Surrogate-model predictions

According to ML-estimated r2SCAN, interstitial manganese diffusion in SiC (P63mc) (4H, charge 0) has an activation energy for migration of 2.47 eV.